{"compound": "NbTaMnO6", "space_group": "P4_2nm", "method": "ML-HSE06", "predicted minimum direct band gap [eV]": 2.91}